Values estimated by a neural network for possibly hypothetical materials

1. Pu3Mg2GaAgTe10 in F-43m: ML-r²SCAN+rVV10 unscreened plasma frequency 0.78 eV
2. Ra2ScTaO6 in Fm-3m: ML-r²SCAN (remark: without LO-TO splitting) highest Γ-point phonon frequency 765 cm⁻¹